Estimated by a model fitted to DFT

CrB4(100) on top of Cr3C2(001)
functional: ML-estimated r2SCAN+rVV10
separation work: 6.8 J/m²

P21/m V2O5(001) on Pnma Bi2S3(100)
functional: ML-estimated r2SCAN+rVV10
separation work: 0.2 J/m²

Pnma Ni2Ge(100) on C2/m TaSb2(20-1)
functional: ML-estimated r2SCAN+rVV10
separation work: 2 J/m²

cubic TaN(100) on top of SrMg(100)
functional: ML-estimated r2SCAN+rVV10
separation work: 1.7 J/m²

MgAg(111) on top of ScSi(010)
functional: ML-estimated r2SCAN+rVV10
separation work: 2 J/m²

P63/mmc La(0001) on Im-3m W(110)
functional: ML-estimated r2SCAN+rVV10
separation work: 3.2 J/m²

ZrO2(−111) (baddeleyite structure)/Be(0001) interface
functional: ML-estimated r2SCAN+rVV10
remark: this method failed a lab check: a work of adhesion's change between two substrates
ideal work of separation (W_sep): 1.2 J/m²

P-3m1 SiTe2(10-10) on C2/c Nb2O5(111)
functional: ML-estimated r2SCAN+rVV10
remark: this method failed a lab check: work of separation
separation work: 0.3 J/m²

F-43m ScPtSb(100) on I4/mmm Rb2HgO2(001)
functional: ML-estimated r2SCAN+rVV10
separation work: 0.3 J/m²

Ti2AlC(0001) on top of SmRh(100)
functional: ML-estimated r2SCAN+rVV10
separation work: 4.6 J/m²

Pm-3m CsCl(110) on R-3m RbTbS2(10-14)
functional: ML-estimated r2SCAN+rVV10
separation work: 0.4 J/m²

Pm-3m YbHg(111) on P63/mmc Cr2AlC(0001)
functional: ML-estimated r2SCAN+rVV10
separation work: 2.6 J/m²